Estimated by a model fitted to DFT

monoclinic HfO2, substitutional S on the O site directly beside Na substituting for Hf | ML-estimated HSE06 (remark: shallow levels aren't counted) | distance of the +5/+3 level below the conduction band 4.54 eV